Estimates from a network trained on simulations for possibly hypothetical materials (not calculations).

With ML-r2SCAN, we obtain for Rh2Ag5Au2 (space group P-1) an ωp of 4.17 eV.

With ML-r2SCAN, we obtain for tetragonal Sr₅MnGaSO₅ (space group P4/nmm, No. 129) an estimated Eg of 0.00 eV.